RbH2AsO3Se in Cm, As migration by the vacancy mechanism, charge: 2, path: the easiest by ML-r2SCAN on a learned potential's paths → migration energy 0.9 eV
GaAlAs2 in P-4m2, Al migration by the vacancy mechanism, charge: 3, path: the easiest by ML-HSE06 on a learned potential's paths → migration energy 1.9 eV
Tl2MoO6 in P2_1/c, Tl vacancy (v_Tl) diffusion, ion charge: 3, path: the easiest by ML-r2SCAN on a learned potential's paths → migration energy 1.2 eV
N in R-3m, N vacancy (v_N) diffusion, path: the easiest by ML-r2SCAN+rVV10 on a learned potential's paths → migration energy 0.5 eV
MnRhVSe4 in P1, vanadium vacancy (Va_V) diffusion, ion charge: 2, path: the easiest by ML-r2SCAN+rVV10 on a learned potential's paths → migration energy 1.4 eV
AgGaS2 in I-42d, Ag vacancy (v_Ag) diffusion, ion charge: 1, path: the easiest by ML-HSE06 on a learned potential's paths → migration energy 0.5 eV
RbSbS3 in Pnma, Rb migration by the interstitial mechanism, charge: 3, path: the easiest by ML-HSE06 on a learned potential's paths → migration energy 0.2 eV
Pa2PuO7 in R-3, interstitial Pu diffusion, ion charge: 2, path: the easiest by ML-r2SCAN on a learned potential's paths → migration energy 2.1 eV